Throughout this document, values are a machine-learned model's estimates of what the named functional would produce, not calculations or measurements. Some random noise has been added.

In the case of interstitial Co next to interstitial Sc in ceria (CeO2) (Fm-3m), the binding energy (positive if they attract) (between neutral defects) from ML-estimated DFT-HSE06 is about 0.7 eV.
For the P_{Ga}-O_{i} associate in InGaZnO4 (No. 10, modeled as an ordered alloy), the binding energy for neutral pair from neutral constituents (positive if bound) at the ML-estimated DFT-HSE06 level of theory is 2.3 eV.
Note on a substitutional Se impurity at the C site paired with a vacant C site (SeC–VC) in 4H-SiC: complex binding energy for neutral pair from neutral constituents (positive = bound) with ML-estimated DFT-HSE06 is 2.6 eV.
The short answer is that the ML-estimated DFT-HSE06 complex binding energy (neutral defects, positive = bound) for Co on Zr's site next to interstitial C in monoclinic ZrO2 (P21/c) is about 3.3 eV.
For Si on Mo's site next to interstitial vanadium in 2H-MoS2 (P63/mmc), we find the ML-estimated DFT-HSE06 association energy (neutral defects, positive = bound) to be 2.48 eV.
For a system consisting of Fe on Ce's site next to P on O's site in fluorite CeO2, the ML-estimated DFT-HSE06 pairing energy (neutral defects, positive if bound) is 5.12 eV.
We consider a defect pair of an interstitial H atom and an interstitial Mn atom in cubic BN (F4̄3m, no. 216), for which the ML-estimated DFT-HSE06 binding energy (positive if they attract) (between neutral defects) is 2.1 eV.
We consider a Zn interstitial paired with a Ta substitutional on Cd in cubic cadmium telluride, for which the ML-estimated DFT-HSE06 binding energy of the complex (neutral pair from neutral constituents, positive = bound) is 1.1 eV.
For a system consisting of Pt on Al's site next to vanadium on Al's site in α-Al2O3 (R-3c), the ML-estimated DFT-HSE06 association energy (neutral pair from neutral constituents, energy released on pairing) is about 1.0 eV.
Modelling O on Te's site next to Ti on Cd's site in zinc-blende CdTe (F-43m) with ML-estimated DFT-HSE06, one finds that the pairing energy (positive means attraction) for neutral defects is 1.29 eV.
The value we adopt for the ML-estimated DFT-HSE06 binding energy (positive if they attract) (between neutral defects) of the phosphorus-vacancy pair (P_Zn–V_Zn) in wurtzite zinc oxide (P63mc, hexagonal) is 4.8 eV.
The ML-estimated DFT-HSE06 prediction for the binding energy Eb for neutral pair from neutral constituents (positive means attraction) of Cr at the Be position next to the Ag interstitial (Cr_Be–Ag_i) in wurtzite BeO (P63mc) is about 1.0 eV.
Modelling a silver interstitial next to antimony substituting for sulfur in molybdenite (MoS2) (P63/mmc, no. 194) with ML-estimated DFT-HSE06, one finds that the binding energy (positive if they attract) (between neutral defects) is 0.9 eV.
The value we adopt for the ML-estimated DFT-HSE06 Eb (neutral pair from neutral constituents, > 0 is attractive) of a N–S defect pair (N_O–S_O) in ZnO (zinc monoxide) is -0.04 eV.
The ML-estimated DFT-HSE06 functional places the E_bind for neutral defects (positive = bound) for the Sc_i-W_Ce complex in ceria (cerium(IV) oxide) at 1.1 eV.
